formula & symmetry & theory & mean electron mass [m_e] \\
\hline
Cs4 I2 Te1 & I4/mmm & ML-r2SCAN+rVV10 & 0.37 \\
Ba1 Er1 O11 Sr1 V3 & P1 & ML-r2SCAN & 4.7 \\
Cs2 Li1 O2 P1 S2 & Cmc2₁ & ML-r2SCAN & 0.60 \\
Cl1 O1 Y1 & P4/nmm & ML-r2SCAN & 0.71 \\
Cl3 I1 Mn1 Na2 & Immm & ML-r2SCAN+U+rVV10 & 3.1 \\
As1 Cl6 N1 S2 & Immm & ML-r2SCAN+rVV10 & 1.49 \\
Ag2 Al2 O6 Ti1 & C2/m & ML-r2SCAN & 1.31 \\
Ag1 Fe1 Hf1 Ni1 O5 & P1̄ & ML-r2SCAN+U & 12.1 \\
CsAlAs2O7 & P-1 & ML-r2SCAN & 0.50 \\
As1 Ge1 La3 O9 & P2₁/c & ML-r2SCAN & 0.63 \\
LiY4CuO8 & Cmmm & ML-r2SCAN & 1.67 \\
Ce1 Na3 Se6 Y2 & C2/m & ML-r2SCAN+rVV10 & 1.04 \\
LiCd4Pd5O14(OH) & P-1 & ML-r2SCAN & 2.06 \\
Al1 F1 O1 & P2₁/c & ML-r2SCAN & 0.48 \\
Bi1 Ca1 Cs1 Se3 & P2₁/m & ML-r2SCAN+rVV10 & 0.38 \\
Co4 Cu4 Ga2 Ni2 O15 & P2₁/c & ML-r2SCAN+U & 5.2 \\